README: all listed values are machine-learned estimates of what the stated method would give and should not be cited as calculations or measurements. Some random noise has been added.

If surrogate r²SCAN+rVV10 is used for Y(0001)/HfC(001) (rock salt type) with 7.5 atoms of P per square nanometre between film and substrate (remark: this method has passed no lab check, and failed one on pairs that react), the resulting separation energy per unit area (after relaxation, impurity kept on the side that minimizes the energy) is 1.91 J/m2.
[surrogate r²SCAN] The segregation energy (best interface site versus semiconductor bulk, negative values favour pile-up) for an extra Cl atom between lattice sites at the Mo$_3$Ge (A15)/Si(111) interface (remark: an idealized interface) is -2.65 eV.
The entry for Mn at an interstitial site at the interface of LaSi$_2$ on SiGe(001) (remark: an idealized interface) records the surrogate r²SCAN segregation energy (best interface site versus semiconductor bulk, negative values favour pile-up) as -1.5 eV.
Modelling substitutional Mg on the In site neighboring substitutional Sb on the Ga site in InGaZnO4 (P2/m, no. 10, ordered alloy phase) with surrogate HSE06, one finds that the binding energy (positive if they attract) (between neutral defects) is about 3.09 eV.
Q: What is the surrogate r²SCAN best-site segregation energy for the ZrGe$_2$/Ge(110) heterointerface hosting one Pd atom in an interstitial position (remark: an idealized interface)? A: about -1.86 eV.
Going by surrogate r²SCAN, the work of separation after relaxation for the Sn(100)/VC(110) (rock salt type) boundary decorated with B impurities at 4.1e14 cm⁻² (remark: not checked against measurements) should be about 0.5 J/m2.
For a system consisting of TiAl(101) on HfO$_2$(210) (polar orthorhombic hafnia structure) with S at 2/3 monolayer coverage trapped beneath the film (remark: this method failed a lab check: a work of adhesion's change between two substrates), the surrogate r²SCAN+rVV10 relaxed separation energy per unit area is 1.1 J/m2.
When Be-site Ca adjacent to Be-site In in bromellite (beryllium oxide) is treated with surrogate HSE06, the binding energy (positive if bound) for neutral pair from neutral constituents is 0.7 eV.
Property: relaxed separation work; system: the CuPd(110)/WO$_2$(100) (tugarinovite type) stack with 6.3e14 F atoms per square centimetre between the layers (remark: not checked against measurements); surrogate r²SCAN value: about 0.5 J/m2.
Applied to a vacancy of F next to Y on Ca's site in CaF2 (Fm-3m), surrogate HSE06 gives the binding energy Eb (> 0 is attractive) for neutral pair from neutral constituents as -0.5 eV.
Based on surrogate r²SCAN, the relaxed work of adhesion for Pt(111) on HfO$_2$(001) (baddeleyite structure) with a sheet density of 9.5e14 S atoms per cm² between them (remark: not checked against measurements) is estimated at 0.1 J/m2.
For an interstitial Co atom located at the Si(110)/Rh$_2$Si boundary (remark: an idealized interface), the segregation energy expected from surrogate r²SCAN is -1.9 eV.
What does surrogate HSE06 give for the pairing energy for neutral defects (energy released on pairing) of a tungsten–bromine defect pair (W_i–Br_C) in C (Fd-3m)? about 2.0 eV.
In this work, the segregation energy (negative when the best interface site is more stable than a site inside the semiconductor) for substitutional Mg on the Ge site at the Sc (hcp)/Ge(110) interface (remark: an idealized interface) at the surrogate r²SCAN level is -2.0 eV.
For the interfacial work of separation of NiSi(011) (MnP type) covered first with 11.1 atoms of Cr per square nanometre and then with Au(001) (remark: not checked against measurements), surrogate r²SCAN yields 2.5 J/m2.
